Approximate values from a learned model for possibly hypothetical materials (not calculations)

Fe11Ni8Au3O29 [#35]; ML-r²SCAN+U; vibrational free energy at 298 K: 39 meV/atom
PdZn4 [#65]; ML-r2SCAN; vibrational free energy at 298 K: -38 meV/atom
Zn2SnO2S2 [C2/m]; ML-r2SCAN; vibrational free energy at 298 K: 10 meV/atom
Bi3O4 [#223]; ML-r2SCAN; vibrational free energy at 298 K: -13 meV/atom
Ra6Ta4Cu9Tc2O29 [#11]; ML-r2SCAN; vibrational free energy at 298 K: 21 meV/atom
HfTiSiO6 [P3]; ML-r2SCAN; vibrational free energy at 298 K: 63 meV/atom
FeGa4 [#229]; ML-r2SCAN; vibrational free energy at 298 K: -26 meV/atom
CsClO4 (cesium perchlorate) [#88]; ML-r2SCAN; vibrational free energy at 298 K: 28 meV/atom
Mg6SeO5 [#12]; ML-r²SCAN+rVV10; vibrational free energy at 298 K: 43 meV/atom
Al2In2CoPtSe8 [#9]; ML-r²SCAN+rVV10; vibrational free energy at 298 K: -30 meV/atom
Li3AlH6 (lithium hexahydroaluminate) [#14]; ML-r2SCAN; vibrational free energy at 298 K: 126 meV/atom
K4PbSe4 [#2]; ML-r2SCAN; vibrational free energy at 298 K: -64 meV/atom
RbGaO2 [#166]; ML-r2SCAN; vibrational free energy at 298 K: 18 meV/atom
Cu2HgSiTeS3 [#14]; ML-r2SCAN; vibrational free energy at 298 K: -25 meV/atom
RbCuPaSe3 [#6]; ML-r2SCAN; vibrational free energy at 298 K: -53 meV/atom
CaMnP2O7 (calcium manganese pyrophosphate) [#2]; ML-r²SCAN+U; vibrational free energy at 298 K: 65 meV/atom
RaZn2(AsO4)2 [#148]; ML-r2SCAN; vibrational free energy at 298 K: 32 meV/atom
ordered Na0.125Li0.875I [#225]; ML-r2SCAN; vibrational free energy at 298 K: -53 meV/atom
MgNi2O4 [P21/m]; ML-r²SCAN+U; vibrational free energy at 298 K: 54 meV/atom
CuV5O12 [#5]; ML-r²SCAN+U; vibrational free energy at 298 K: 44 meV/atom
BaZr3TiBe3S12 [#156]; ML-r²SCAN+rVV10; vibrational free energy at 298 K: 9 meV/atom
BaSrZnAsP [#6]; ML-r²SCAN+rVV10; vibrational free energy at 298 K: -39 meV/atom
BaSnV2O8 [#15]; ML-r2SCAN; vibrational free energy at 298 K: 39 meV/atom
Cu3In2AlO6 [#193]; ML-r²SCAN+U; vibrational free energy at 298 K: 32 meV/atom
Ba3Li2Cr2S7 [Pmm2]; ML-r2SCAN; vibrational free energy at 298 K: -11 meV/atom
RuC (ruthenium carbide) [#187]; ML-r2SCAN; vibrational free energy at 298 K: 53 meV/atom
Ba2LiTaO6 [I4/mmm]; ML-r²SCAN+U; vibrational free energy at 298 K: 16 meV/atom
AgScSe2 [#164]; ML-r2SCAN; vibrational free energy at 298 K: -46 meV/atom
RbMgF3 (rubidium magnesium fluoride) [#194]; ML-r²SCAN+U; vibrational free energy at 298 K: 10 meV/atom
AsTe3 [#6]; ML-r²SCAN+rVV10; vibrational free energy at 298 K: -70 meV/atom
WCr3Te2Se6 [P-6m2]; ML-r²SCAN+rVV10; vibrational free energy at 298 K: -19 meV/atom
CsCeCuI6 [#5]; ML-r²SCAN+rVV10; vibrational free energy at 298 K: -91 meV/atom